Estimated by a model fitted to DFT

ML-predicted HSE gives vanadium in an interstitial position paired with P on the Si site in 4H-SiC (remark: shallow levels aren't counted) a transition level above valence band (+1/0) of 2.44 eV.

ML-estimated HSE06 gives a nearest-neighbor pair of selenium substituting for nitrogen and arsenic replacing a gallium atom in wurtzite GaN (space group P63mc) (remark: shallow levels aren't counted) a transition level for +3/+1 relative to the VBM of 1.63 eV.

ML-HSE06 predicts that titanium in place of one zinc atom next to a carbon interstitial in sphalerite (ZnS) (remark: shallow levels aren't counted) has a +1/0 level, VBM-referenced of 1.6 eV.

ML-predicted HSE06 predicts that the C_O-Te_O complex in polar orthorhombic HfO2 (remark: shallow levels aren't counted) has a location of ε(+8/+6) above the valence band edge of 0.8 eV.

surrogate HSE06 predicts that a C_Si substitution beside a Be_Si substitution in α-quartz SiO2 (remark: shallow levels aren't counted) has a E(-1/-2) − E_VBM of 3.59 eV.

ML-estimated HSE06 predicts that the Be_In-Si_Zn complex in crystalline InGaZnO4, with Ga and Zn ordered in rows (remark: shallow levels aren't counted) has a transition level for +2/+1 relative to the VBM of 0.25 eV.

surrogate HSE06 predicts that O on F's site next to interstitial Cu in fluorite CaF2 (remark: shallow levels aren't counted) has a ε(+3/+2) − E_V of 0.97 eV.

ML-HSE06 gives Sb on Zn's site next to interstitial Cu in wurtzite ZnO (remark: shallow levels aren't counted) an energy of the +1/0 transition above the valence band top of 2.5 eV.

estimated HSE06 predicts that La replacing a Ge atom paired with Te on the O site in hexagonal GeO2 (remark: shallow levels aren't counted) has a ε(+4/+3) referenced to the valence band edge of 0.31 eV.

surrogate HSE06 gives As on O's site next to W on La's site in rhombohedral LaAlO3 (remark: shallow levels aren't counted) a transition level above valence band (-1/-2) of 4.83 eV.

ML-HSE06 predicts that a nearest-neighbor pair of P on the In site and substitutional B on the In sublattice in CuAu-I ordered InGaAs2 (an ordered alloy) (remark: shallow levels aren't counted) has a (+1/0) level measured from the valence band maximum of 0.56 eV.

surrogate HSE06 hybrid DFT predicts that a pair made of vanadium in an interstitial position and a substitutional Al impurity in Si (silicon) (remark: shallow levels aren't counted) has a transition level above valence band (+1/0) of 0.88 eV.